Output of a DFT surrogate for materials that may not exist:

[ML-r²SCAN] I solute in Cu at 450 K: free energy of segregation to grain boundaries = -1.31 eV
[ML-r2SCAN+rVV10] Se20H20S2 [P-1]: bulk modulus = 10.2 GPa
[ML-r²SCAN] Pr2LiIr2 [Immm], (001) surface: work function = 2.29 eV
[ML-r2SCAN+rVV10] non-crystalline P22Se78 (at.%) (remark: a learned potential made the glass): density = 3.88 g/cm³